Compound  Theory  Remark  Unrelaxed work of separation [J m-2]
NiPb on a-HfO$_{2}$  ML-r2SCAN  a learned potential made the glass  0.20